Learned estimates of DFT results for materials that may not exist.

We ran ML-r2SCAN+U+rVV10 on CaZrMoP3O12 (R3c) and found that its hole mass is 11.7 m_e.
We ran ML-HSE06 on a-Si0.7Al0.3O1.32N0.35 (remark: a learned potential made the glass) and found that its estimated gap with tail states is 4.88 eV.
We ran ML-r2SCAN on Tm4Ni2ZnC5 (C2/m) (remark: 4f levels left out) and found that its estimated band gap is 0.00 eV.
When Ta62Nb31Pd4B3 metallic glass (at.%) is calculated with ML-r2SCAN (remark: a learned potential made the glass; the modulus is about 15% above a fully relaxed glass's), the Young's modulus is 127 GPa.
When a (101)-oriented surface of CdAlBe3H11 (P42/mnm) (from the bulk band edges) is calculated with ML-r2SCAN, the ionization energy is 6.71 eV.
We ran ML-r2SCAN+rVV10 on Zr5Te6(10-11) [P-3m1] on top of YSe(100) [Fm-3m] (remark: this method failed a lab check) and found that its work of separation is 0.93 J/m².
We ran ML-r2SCAN on HfGe2Sb4S12 (P42/mmc) and found that its hole mass is 1.23 m_e.
We ran ML-HSE06 + spin-orbit coupling on the In0.625Ga0.375As/InP0.375Sb0.625 heterojunction (substrate: InAs0.625P0.375(001)) (remark: this method failed a lab check) and found that its electron barrier from the first layer into the second is 0.44 eV.
When the PbSnO3/KNbO3 heterojunction (substrate: CaSn0.25Ti0.75O3(001)) is calculated with an ML model of a dielectric-dependent hybrid + spin-orbit coupling (remark: this method failed a lab check), the electron barrier from the first layer into the second is -0.83 eV.
When B on Sn's site in SrCaSn (Pnma) is calculated with ML-r2SCAN with HSE06 band edges (remark: further charges may be stable), the transition level above valence band (0/-1) is 0.43 eV.
When amorphous As12In16W12Se60 is calculated with ML-r2SCAN with HSE06's shift (remark: a learned potential made the glass; this method failed a lab check), the estimated Tauc gap is 1.45 eV.
We ran ML-r2SCAN+rVV10 on Pt3Sn(111)/MoN-terminated δ-MoN-type MoN(11−20) (remark: this method failed a lab check) and found that its work of separation is 3.12 J/m².
We ran ML-r2SCAN+D4 on a (10-17)-oriented surface of BaB2 (barium diboride) (R-3m) and found that its work function is 2.16 eV.
We ran ML-r2SCAN+U+rVV10 on Bi10S15H2Cl2 (C2) and found that its shear modulus is 14.9 GPa.
When In(IO3)2·2H2O (P21/c) is calculated with ML-r2SCAN+rVV10 (remark: without LO-TO splitting), the highest zone-center phonon frequency is 3483 cm-1.
We ran ML-r2SCAN+rVV10 on bilayer CsF(H2O)2 (remark: this method failed a lab check) and found that its work of separation is 0.534 J/m².